Machine-learning estimates for known or invented materials:

ML-r2SCAN run on sodium stannate trihydrate (Na₂Sn(OH)₆) (space group R3̄, No. 148), (112̄0) face finished: predicted surface band gap = 4.15 eV